Properties predicted by machine learning (not calculations):

P-4m2 Ga2AsP(001) [zincblende (100)] on R-3m RbErO2(0001); ML-r²SCAN+rVV10 with HSE06 band edges (remark: 4f levels left out); valence offset (film less substrate) -0.28 eV
P4/nmm WO3(001) on P-3m1 HfSe2(0001); ML-r²SCAN+rVV10 with HSE06 band edges; valence offset (film less substrate) -2.23 eV
AlInAs2(001) (P-4m2) [zincblende (100)] on WS2(0001) (P6_3/mmc); ML-r²SCAN+rVV10 with HSE06 band edges; valence offset (film less substrate) 0.75 eV
Ta3I7(110) (Cmce) on CaAu2O4(112) (I4_1/a); ML-r²SCAN+rVV10 with HSE06 band edges; valence offset (film less substrate) 1.42 eV
AlSb(100) (F-43m) on GaAs(100) (F-43m), fit 2; ML-r²SCAN+rVV10 with HSE06 band edges; valence offset (film less substrate) 0.01 eV
LaCuOS(102) (P4/nmm) on CdTe(111)B (F-43m); ML-r²SCAN+rVV10 with HSE06 band edges; valence offset (film less substrate) 0.19 eV
R-3 MgTiO3(10-14) on Pm-3m CsAu(110), fit 3; ML-r²SCAN+rVV10 with HSE06 band edges; valence offset (film less substrate) -3.49 eV
Ga2O3(0001) (R-3c) on SrMg2Bi2(10-11) (P-3m1); ML-r²SCAN+rVV10 with HSE06 band edges; valence offset (film less substrate) -4.43 eV